Estimates, from a fitted model

For each compound: ML-estimated bandgap [electron-volts]; ML-estimated bulk modulus [GPa]; ML-estimated modulus of rigidity [GPa]; ML-estimated enthalpy of formation [eV atom⁻¹]; ML-estimated Young's modulus [gigapascals]
CuAl0.73Ga0.27Te2 1.7 53 24.1 -0.43 62
In2CoO6Ir 0.8 190 58 -1.46 160
CrAgPtSe4 0.50 60 20.2 -0.40 53
Ba7AlAgSe9 2.6 41.2 20.3 -1.96 52
Eu2MnSi2S6O 2.5 51 23.1 -1.72 60
KSbSe2O7 4.3 29.5 19.8 -1.37 49
Rb2LiGeSe4 2.2 17.9 8.4 -1.06 21
Ba0.75Ca2.25B2N4 3.6 81 39.4 -1.27 100
R-3m LiYS2 3.6 49.7 30.6 -2.13 76
KTmSiS4 3.5 30.2 16.7 -1.64 41
F-43m In0.09Ga0.91Sb 0.63 55 31.4 -0.20 77
Al0.9Ga0.1N 5.7 206 125 -1.55 310
EuIn2Ge4C4 1.1 72 40.3 0.20 100
Cr3.96Cu0.04AgLaO14 1.7 56 17.6 -1.89 48
Pb0.98Zn0.02O 2.3 26.7 16.8 -1.14 43
Sr3La2Bi4O12 2.8 65 35.3 -2.40 90
GeNi2Te0.12S3.88 1.0 77 34.8 -0.48 90
EuCdSnSe4 1.9 35.2 16.3 -1.06 43
BaZnS2 3.4 52 28.5 -1.73 72
BaGaClO2 (#63) 4.8 58 27.5 -2.64 71
I41/acd FeH4N2 2.9 34.6 18.8 -0.25 48
SmTlMo2O8 3.3 72 26.9 -2.35 70
Na2BeSiSe4 3.4 32.1 14.4 -1.00 36
CsIn0.31W1.69O6 3.5 61 31.9 -2.25 80